Within ML-r²SCAN, AlInZn$_{3}$Se$_{6}$ (space group R3) is found to have a largest longitudinal g of 35 mV m/N.